Estimates for ideal, clean interfaces

| formula | theory | remark | work of separation [J m-2] |
|---|---|---|---|
| Pbam Ru5Si3(110)/Fm-3m Li2S(110) interface | surrogate r²SCAN+rVV10 | this method failed a lab check: work of separation | 1.7 |
| Fdd2 Sr3As4(110)/I4mm Pb2ZrTiO6(110) [perovskite (100)] interface | surrogate r²SCAN+rVV10 | - | 1 |
| Pnma GdAlO3(100)/P2/c InTaO4(010) interface | surrogate r²SCAN+rVV10 | - | 1.8 |
| Cmcm CaSO4(001) on I-42m Cu2ZnSiTe4(103) | surrogate r²SCAN+rVV10 | - | 0.3 |
| Fm-3m Ir2P(100) on Pnma BaI2(100) | surrogate r²SCAN+rVV10 | this method failed a lab check: work of separation | 0.7 |
| Pnnm Pd2B(110)/Pm-3n Nb3Ge(111) interface | surrogate r²SCAN+rVV10 | - | 3.5 |
| Fm-3m LuS(100)/P-6m2 NbN(10-12) interface | surrogate r²SCAN+rVV10 | - | 2.9 |
| interface between Cd(0001) and ZrSiO4(100) (zircon structure) | surrogate r²SCAN+rVV10 | this method failed a lab check: a work of adhesion's change between two substrates | 0.5 |